WRu10Co2Ta9 (#12) by ML-r²SCAN → elastic shear modulus 107 GPa
InP/In0.5Al0.5As0.375P0.625 heterostructure (substrate: InP(110)) by ML-HSE06+SOC (remark: this method failed a lab check) → valence band offset of InP with respect to In0.5Al0.5As0.375P0.625 0.0 eV
Pb6Mo4Mn2O15 (#138) by ML-r2SCAN+U → bulk elastic modulus 85 GPa
a-Hf0.36Nb0.26Al0.22La0.16O1.94 by ML-r2SCAN with HSE06's shift (remark: a learned potential made the glass; this method failed a lab check) → predicted Tauc gap 4.5 eV